# Neural-network predictions for possibly hypothetical materials (not calculations)

At the ML-r2SCAN meta-GGA level, cubic ScOF (space group P2_13) shows an incompressibility of 152 GPa.
According to ML-r2SCAN meta-GGA, tetragonal ThAu5 (space group I4/mcm) has an incompressibility of 132 GPa.
According to ML-r2SCAN+rVV10, monoclinic CrUO6 (space group C2/m) has an incompressibility of 29.3 GPa.
At the ML-r2SCAN meta-GGA level, orthorhombic Y3IrZn2 (space group Cmmm) shows an incompressibility of 83 GPa.
At the ML-r2SCAN meta-GGA level, monoclinic Y2Mn3In6Ga2Ge10 (space group C2/m) shows an incompressibility of 62 GPa.
At the ML-r2SCAN meta-GGA level, Li16S7O (space group P43212) shows an incompressibility of 44.4 GPa.
At the ML-r2SCAN meta-GGA level, orthorhombic Cd3Sn (space group Pmmn) shows an incompressibility of 48.5 GPa.
At the ML-r2SCAN+rVV10 level, rhombohedral La8Zn3Cu (space group R-3m) shows an incompressibility of 36.2 GPa.